Approximate values from a learned model for possibly hypothetical materials:

NbV2O3F9 (I41/amd) (at 300 K) was studied in ML-r²SCAN+rVV10, where its lattice thermal conductivity κL for 100 nm grains equals 1.48 W m⁻¹ K⁻¹.

Within ML-r²SCAN, KErO2 (R-3m) (temp. 300 K) is found to have a lattice thermal conductivity κL for 100 nm grains of 6.7 W m⁻¹ K⁻¹.

Si(NbO4)F (C2/c) (temp. 300 K) was studied in ML-r²SCAN, where its lattice thermal conductivity κL for 100 nm grains equals 5.6 W m⁻¹ K⁻¹.

Within ML-r²SCAN, Y3In5O12 (C2/c) (temp. 300 K) is found to have a lattice thermal conductivity κL for 100 nm grains of 3.18 W m⁻¹ K⁻¹.

InCr(IrO3)2 (R-3) (temp. 300 K) was studied in ML-r²SCAN+U, where its lattice thermal conductivity κL for 100 nm grains equals 11.7 W m⁻¹ K⁻¹.

ZnMnCr2O6 (R3) (temp. 300 K) was studied in ML-r²SCAN+U, where its lattice thermal conductivity κL for 100 nm grains equals 7.4 W m⁻¹ K⁻¹.

Within ML-r²SCAN, Ca2Ta2O7 (Cmcm) (temp. 300 K) is found to have a lattice thermal conductivity κL for 100 nm grains of 3.40 W m⁻¹ K⁻¹.

Within ML-r²SCAN, BaV2O6 (C2221) (temp. 300 K) is found to have a lattice thermal conductivity κL for 100 nm grains of 1.17 W m⁻¹ K⁻¹.

ZnIn4As4S (R3m) (temp. 300 K) was studied in ML-r²SCAN+rVV10, where its lattice thermal conductivity κL for 100 nm grains equals 3.88 W m⁻¹ K⁻¹.

Ba2TiSnSi2O10 (P-1) (temp. 300 K) was studied in ML-r²SCAN, where its lattice thermal conductivity κL for 100 nm grains equals 2.34 W m⁻¹ K⁻¹.

Within ML-r²SCAN, Hf2GeO6 (P-1) (temp. 300 K) is found to have a lattice thermal conductivity κL for 100 nm grains of 4.15 W m⁻¹ K⁻¹.

VAs2O7 (P21) (temp. 300 K) was studied in ML-r²SCAN+U, where its lattice thermal conductivity κL for 100 nm grains equals 2.34 W m⁻¹ K⁻¹.

Within ML-r²SCAN, AlHgAs2P (Pmmn) (at 300 K) is found to have a lattice thermal conductivity κL for 100 nm grains of 1.94 W m⁻¹ K⁻¹.

Within ML-r²SCAN+rVV10, ordered K0.5Rb1.5PbS2 (R3) (temp. 300 K) is found to have a lattice thermal conductivity κL for 100 nm grains of 0.47 W m⁻¹ K⁻¹.

Ba3Ga3Pt2SbO14 (P321) (temp. 300 K) was studied in ML-r²SCAN, where its lattice thermal conductivity κL for 100 nm grains equals 2.14 W m⁻¹ K⁻¹.

Within ML-r²SCAN+U, Sc3VFeCo6Ir3O21 (R3) (at 300 K) is found to have a lattice thermal conductivity κL for 100 nm grains of 4.6 W m⁻¹ K⁻¹.

K2Nd2ZrO7 (R-3c) (temp. 300 K) was studied in ML-r²SCAN, where its lattice thermal conductivity κL for 100 nm grains equals 2.19 W m⁻¹ K⁻¹.

Within ML-r²SCAN, LiAsGe2O7 (P21) (temp. 300 K) is found to have a lattice thermal conductivity κL for 100 nm grains of 3.39 W m⁻¹ K⁻¹.

CaTeO4 (Cmmm) (temp. 300 K) was studied in ML-r²SCAN, where its lattice thermal conductivity κL for 100 nm grains equals 11.5 W m⁻¹ K⁻¹.

BaAu2SnSeTe3 (P1) (temp. 300 K) was studied in ML-r²SCAN+rVV10, where its lattice thermal conductivity κL for 100 nm grains equals 0.420 W m⁻¹ K⁻¹.

Within ML-r²SCAN, BP (P63mc) (temp. 300 K) is found to have a lattice thermal conductivity κL for 100 nm grains of 64 W m⁻¹ K⁻¹.

BaZn3Sn4O12 (Im-3) (temp. 300 K) was studied in ML-r²SCAN, where its lattice thermal conductivity κL for 100 nm grains equals 4.00 W m⁻¹ K⁻¹.

Sr2MnSnO6 (P21/c) (at 300 K) was studied in ML-r²SCAN+U, where its lattice thermal conductivity κL for 100 nm grains equals 2.97 W m⁻¹ K⁻¹.

Ba2YAlS5 (Cmc21) (temp. 300 K) was studied in ML-r²SCAN, where its lattice thermal conductivity κL for 100 nm grains equals 1.86 W m⁻¹ K⁻¹.